Estimates for ideal, clean interfaces

We ran ML-r2SCAN+rVV10 on tetragonal WSi$_2$(101) with a tetragonal Ba$_2$Nb$_5$O$_9$(001) overlayer and found that its work of separation is 1.6 J/m². When Fm-3m RbCl(100) on P42/mnm SnO2(100) is calculated with ML-r2SCAN+rVV10, the work of separation is 0.5 J/m². We ran ML-r2SCAN+rVV10 on I4/mcm CuAl2(110) on R32 Ni3Se2(10-11) and found that its work of separation is 1.8 J/m². When rhombohedral LaCuO$_2$(11$\bar{2}$0) with a tetragonal Hf$_3$Ge$_2$(110) overlayer is calculated with ML-r2SCAN+rVV10 (remark: this method failed a lab check: work of separation), the work of separation is 1.8 J/m². We ran ML-r2SCAN+rVV10 on Pnma CoB(001) on I4/mmm TiGa3(001) and found that its work of separation is 3.9 J/m². When Pm-3m HoMg(100) on P21/m ZrSe3(001) is calculated with ML-r2SCAN+rVV10 (remark: this method failed a lab check: work of separation), the work of separation is 3.3 J/m². When tetragonal BaWO$_4$(001) with a cubic ZnS(111)A overlayer is calculated with ML-r2SCAN+rVV10, the work of separation is 0.4 J/m². When tetragonal MnPd(001) with a β-Co(100) overlayer is calculated with ML-r2SCAN+rVV10, the work of separation is 4.4 J/m². When P4/mmm TaRu(110) on F-43m ZnTe(100) is calculated with ML-r2SCAN+rVV10 (remark: this method failed a lab check: work of separation), the work of separation is 1.7 J/m². We ran ML-r2SCAN+rVV10 on Pbca PdS2(001) on R-3m NaYS2(10-14) and found that its work of separation is 0.6 J/m². We ran ML-r2SCAN+rVV10 on monoclinic TaSe$_3$(10$\bar{2}$) with a rhombohedral PtTe(0001) overlayer and found that its work of separation is 0.3 J/m². When P63/mmc Tc(0001) on I4/mcm CuAl2(110) is calculated with ML-r2SCAN+rVV10, the work of separation is 4.4 J/m². We ran ML-r2SCAN+rVV10 on cubic BP(110) with a hexagonal Hf$_5$Si$_3$(10$\bar{1}$0) overlayer (remark: this method failed a lab check: work of separation) and found that its work of separation is 3.7 J/m². When H-phase Ti$_2$AlN(0001) with a CaF2-type NiSi$_2$(110) overlayer is calculated with ML-r2SCAN+rVV10, the work of separation is 4.5 J/m². When P-3m1 CaMg2As2(0001) on I41/amd BaCu2O2(100) is calculated with ML-r2SCAN+rVV10, the work of separation is 1.3 J/m². When rhombohedral Ni$_3$S$_2$(21$\bar{3}$1) with a tetragonal MoSi$_2$(110) overlayer is calculated with ML-r2SCAN+rVV10, the work of separation is 2 J/m².